# Machine-learning estimates for possibly hypothetical materials

Crystal  Symmetry  Functional  Elastic constant (C13) [GPa]
PbScLa  P6_3mc  ML-r2SCAN  31